These calculated values have been blurred a little, so none is exact

Q: What does approximate HSE06 give for the first-neighbour pair formed by an interstitial O atom and an extra H atom between lattice sites in polar orthorhombic HfO2 (Pca21)?
A: The binding energy (positive if they attract) (between neutral defects) is 2.76 eV.

Q: What does approximate HSE06 give for one Sn atom in place of a host Si atom directly beside the Ge-on-Si substitution in α-quartz SiO2?
A: The fixed-charge binding energy for Ge_Si(0) + Sn_Si(-1) → Ge_Si–Sn_Si(-1) is 0.42 eV.